Machine-learning estimates for possibly hypothetical materials:

Within ML-r²SCAN+rVV10 with HSE06 band edges, orthorhombic MoO3 (100) with a tetragonal W2B (001) overlayer (remark: this method failed a lab check) is found to have a Schottky barrier Φ_n of 0.19 eV.
Within ML-r²SCAN+rVV10 with HSE06 band edges, P4/mmm NbRu(111) on P63mc AlN(10-10) (remark: this method failed a lab check) is found to have a Schottky barrier Φ_n of 2.69 eV.
Within ML-r²SCAN+rVV10 with HSE06 band edges, tetragonal Cu2ZnGeS4 (110) with a hexagonal AlB2 (10-11) overlayer (remark: this method failed a lab check) is found to have a Schottky barrier Φ_n of 0.60 eV.
Within ML-r²SCAN+rVV10 with HSE06 band edges, tetragonal KN3 (001) with an orthorhombic RuB2 (001) overlayer (remark: this method failed a lab check) is found to have a Schottky barrier Φ_n of 2.79 eV.
I-4 Zr3Te(110) on P63mc CuI(10-10) was studied in ML-r²SCAN+rVV10 with HSE06 band edges (remark: this method failed a lab check), where its Schottky barrier Φ_n equals 1.32 eV.
Within ML-r²SCAN+rVV10 with HSE06 band edges, tetragonal InGaP2 (100) [zincblende (110)] with a cubic NbC (100) overlayer (remark: this method failed a lab check) is found to have a Schottky barrier Φ_n of 0.96 eV.
monoclinic ZnWO4 (010) with a tetragonal PaAs2 (001) overlayer was studied in ML-r²SCAN+rVV10 with HSE06 band edges (remark: this method failed a lab check), where its Schottky barrier Φ_n equals 0.60 eV.
Within ML-r²SCAN+rVV10 with HSE06 band edges, monoclinic LaNbO4 (010) with a tetragonal TiAl (001) overlayer (remark: this method failed a lab check) is found to have a Schottky barrier Φ_n of 0.75 eV.